## BaPdAuSi₂(101) slab [P4/nmm, #129]
ML-DFT-r2SCAN results
work function: 2.37 eV

## Bi₂Pd(SeO₃)₄ [P2₁/c, #14], native Pd interstitial, in the growth limit that most favours this defect
ML-r²SCAN with HSE06 band edges results
remark: further charges may be stable
formation energy with Fermi level in mid gap: 2.24 eV

## Tl(0001) on HfO2(100) (polar orthorhombic hafnia structure)
ML-r²SCAN+rVV10 results
remark: this method failed a lab check
work of separation: 0.45 J/m²

## amorphous W₅₄P₄₆
ML-DFT-r2SCAN results
remark: a learned potential made the glass
formation energy: -0.04 eV/atom

## amorphous Al₂O₃–B₂O₃–CaO (47.9 mol% Al₂O₃, 23.1 mol% B₂O₃, 29.1 mol% CaO)
ML-r²SCAN+rVV10 results
remark: a learned potential made the glass
formation energy: -3.09 eV/atom

## Al2SiO5 [Pmmn], (001) surface
ML-DFT-r2SCAN results
surface energy: 1.12 J/m2

## Ni₆RePd(111) slab [Fm3̄m, #225]
ML-DFT-r2SCAN results
surface energy: 2.11 J/m2

## Sc4Cu8Pd5Pt3Rh [P4/nbm]
ML-DFT-r2SCAN results
bulk modulus: 165 GPa

## Y₂Ag₃ScTe₆ [C2/m, #12]
ML-r²SCAN+rVV10 results
formation energy: -1.01 eV/atom

## amorphous Se₆₇Te₂₅Ge₈
ML-r²SCAN with HSE06's shift results
remark: a learned potential made the glass; this method failed a lab check
estimated Tauc gap: 1.04 eV

## tetragonal YSi₂(103) on GaPO₄(0001)
ML-r²SCAN+rVV10 with HSE06 band edges results
remark: this method failed a lab check
electron barrier: 2.06 eV

## Sr₂Bi₂Te₅(0001) slab [P3̄m1, #164]
ML-r²SCAN+rVV10 results
ionization energy: 5.87 eV

## Fm-3m Ni(110) on P-3m1 AgScSe2(10-10)
ML-r²SCAN+rVV10 with HSE06 band edges results
remark: this method failed a lab check
electron barrier: 0.73 eV

## amorphous CaO-BaO (molar ratio 78:22)
ML-DFT-r2SCAN results
remark: a learned potential made the glass
static dielectric constant: 14.8

## BiGaO3/KTaO3 on Y0.5Bi0.5ScO3(001)
an ML model of a dielectric-dependent hybrid + spin-orbit coupling results
remark: this method failed a lab check
electron barrier from the first layer into the second: -0.15 eV

## AlCu₃NiPd₃(112) slab [I4/mmm, #139]
an ML model of the study of adsorption in HSE06 (starting from r²SCAN's structures) results
adsorption energy of OH by HSE06: -0.50 eV

## CaNi₂ [I4₁/amd, #141]
ML-DFT-r2SCAN results
phonon-limited resistivity at 300 K: 21.4 μΩ cm

## KLiO [P4/nmm], O migration by the vacancy mechanism, charge: -2, path: the easiest
ML-HSE06 on a learned potential's paths results
migration barrier: 0.93 eV

## Sr₇Zr(BO₃)₆ [R3̄, #148], O-site vacancy
ML-DFT-HSE06 results
remark: further charges may be stable
transition level above valence band (0/-1): 5.48 eV

## tetragonal ZrO₂(001) on an InGaN₂(110) [wurtzite (10-10)] substrate
ML-r²SCAN+rVV10 with HSE06 band edges results
valence offset (film less substrate): -2.15 eV

## LuTi₄GaRu₇ [Pnnm, #58]
ML-DFT-r2SCAN results
shear modulus: 99 GPa

## bilayer PdAsS
ML-r²SCAN+rVV10 results
remark: this method failed a lab check
work of separation: 0.458 J/m²

## orthorhombic beta-LiAlO₂
ML-DFT-r2SCAN results
formation energy: -2.97 eV/atom

## Sc₂PdAu₁₂ [P2/m, #10], neutral Au-site vacancy, Au-rich conditions
ML-DFT-r2SCAN results
formation energy: 0.45 eV

## ZrIrGa [Pnma, #62]
ML-DFT-r2SCAN results
formation energy: -0.91 eV/atom

## CaBi₄S₇ [C2/m, #12]
ML-r²SCAN+rVV10 results
formation energy: -0.77 eV/atom

## Sc(0001) on Nb2O5(100) (B-type pentoxide structure)
ML-r²SCAN+rVV10 with HSE06 band edges results
electron barrier: 0.39 eV

## La2ScNb12Mo12 [R-3m], (01-12) surface
ML-DFT-r2SCAN results
surface energy: 2.26 J/m2

## BaSi(PO4)2 [C2/m], F on O's site
ML-DFT-HSE06 results
remark: further charges may be stable
transition level above valence band (0/-1): 4.61 eV

## P-4m2 InGaP2(112) [zincblende (110)] on Fm-3m PbSe(111), fit 2
ML-r²SCAN+rVV10 with HSE06 band edges results
valence offset (film less substrate): -0.76 eV

## amorphous Se₅₂As₂₂Sb₁₆Si₁₀
ML-r²SCAN+D3 results
remark: a learned potential made the glass
estimated gap without tail states: 1.71 eV

## CaLaHOCl₂ [P4/nmm, #129], native H interstitial, in the growth limit that most favours this defect
ML-r²SCAN with HSE06 band edges results
remark: further charges may be stable
formation energy with Fermi level in mid gap: 0.97 eV